Machine-learning estimates, not calculations

compound, space group, system, method, result
SiC, F-43m, "As migration by the vacancy mechanism, 3C, on Si's site, paired with a vacancy of Si, charge -1", estimated r2SCAN, migration energy 3.85 eV
ZrO2, -, "Ru_int with charge 0, tetragonal", ML-predicted HSE06, migration barrier 1.85 eV
rhombohedral LiTaO3, -, Au on interstitial sites [+3], ML-HSE06, hopping barrier for long-range diffusion 2.24 eV
La2O3, P-3m1, "+2 state of the interstitial Ta atom, hexagonal", surrogate HSE06, migration barrier 1.77 eV
zinc-blende ZnSe, -, mobile interstitial S with charge +1, surrogate HSE06, energy barrier for diffusion (excluding formation) 0.79 eV
GaN, -, "Cu(i)^+2, wurtzite", ML-r2SCAN, migration barrier 0.89 eV
zinc-blende CdTe, -, C_int in the 0 charge state, ML-estimated r2SCAN, long-range migration barrier 0.66 eV
GeO2, P3121, "migration of interstitial N, α-quartz, charge -3", surrogate r2SCAN, migration enthalpy 1.7 eV